Formula	Space group	Case	Method	Directionally averaged lattice thermal conductivity κ_l at 300 K for a monoisotopic composition (Peierls–Boltzmann equation, r2SCAN) [W m⁻¹ K⁻¹]
Sr24Nb15O60(PO4)	R3m, rhombohedral	temperature: 300	ML-r2SCAN meta-GGA	1.33
LiAl2SbS2	Cmc21	-	ML-r2SCAN meta-GGA	11.2